## Sc4C3 (space group I-43d), (100) surface, from the bulk band edges
ML-HSE06 results
ionisation energy: 2.9 eV

## Sc₆Ge₂PTe₃ (space group C2/m, no. 12)
ML-r2SCAN+rVV10 results
K0: 78 GPa

## NdMoBO₆ (space group P2₁, no. 4)
ML-r²SCAN results
hole mass: 5 m_e

## CsH₃V₂O₆ (space group P1̄, no. 2), at 300 K
ML-r²SCAN results
κ_lat without phonon-isotope scattering: 1.4 W m⁻¹ K⁻¹

## Al₂V₉InAg₇O₃₆ (space group Cm, no. 8)
ML-r2SCAN+U+rVV10 results
G: 29 GPa

## melt-quenched amorphous tantalum silicon titanium oxide (Ta₀.₄₁Si₀.₃₉Ti₀.₂O₂.₂₀₅)
ML-r²SCAN results
remark: a learned potential made the glass
formation energy per atom (ΔEf): -2.9 eV/atom

## sodium tetrachloromercurate (space group Pbam, no. 55)
ML-r²SCAN results
static dielectric constant ε0: 10

## Y0.5Bi0.5ScO3/KNb0.5Sb0.5O3 on KNb0.5Sb0.5O3(001)
an ML model of a dielectric-dependent hybrid + SOC results
remark: this method failed a lab check
valence band offset ΔEv (positive if lower in the second layer): 1.2 eV

## BL TiOCl₂
ML-r2SCAN+rVV10 results
remark: this method failed a lab check
work of adhesion: 0.20 J m⁻²

## Ag₂CdGeTeS₃ (space group P1̄, no. 2)
ML-r2SCAN+rVV10 results
hole mass: 0.9 m_e

## Bi₈Te₃ (space group R3̄m, no. 166)
ML-vdW-DF-cx results
predicted VBM–CBM gap: 0.0 eV

## TiNb₃In (space group I4mm, no. 107)
ML-r²SCAN results
G: 37 GPa